{"formula": "LuPtSi", "sg": "Ibam, #72", "xc": "ML-DFT (r2SCAN)", "ρ(300 K) [μΩ-cm]": 39.4}
{"formula": "Y3Ag2Al7", "sg": "R-3m", "xc": "ML-DFT (r2SCAN)", "ρ(300 K) [μΩ-cm]": 21.5}
{"formula": "MoMnC", "sg": "Fdd2, #43", "xc": "ML-DFT (r2SCAN)", "ρ(300 K) [μΩ-cm]": 97}
{"formula": "Fe3Ge", "sg": "Pm-3m", "xc": "ML-DFT (r2SCAN)", "ρ(300 K) [μΩ-cm]": 19.9}
{"formula": "TiNb2Sn", "sg": "Ama2, #40", "xc": "ML-DFT (r2SCAN)", "ρ(300 K) [μΩ-cm]": 151}
{"formula": "Rh2In5", "sg": "P6_3/mmc, #194", "xc": "ML-DFT (PBEsol)", "ρ(300 K) [μΩ-cm]": 26.8}
{"formula": "SrO8", "sg": "I4/mmm", "xc": "ML-DFT (r2SCAN)", "ρ(300 K) [μΩ-cm]": 73}
{"formula": "Th4FeC3", "sg": "Amm2, #38", "xc": "ML-DFT (r2SCAN)", "ρ(300 K) [μΩ-cm]": 72}
{"formula": "YPd3Si2", "sg": "C2/m, #12", "xc": "ML-DFT (r2SCAN)", "ρ(300 K) [μΩ-cm]": 55}
{"formula": "RhHf2N2", "sg": "I4/mmm, #139", "xc": "ML-DFT (r2SCAN)", "ρ(300 K) [μΩ-cm]": 17.2}
{"formula": "Na2CoMn2S6", "sg": "C2/m, #12", "xc": "ML-DFT (r2SCAN)", "ρ(300 K) [μΩ-cm]": 123}
{"formula": "MgPt3O4", "sg": "P3m1", "xc": "ML-DFT (r2SCAN)", "ρ(300 K) [μΩ-cm]": 9.4}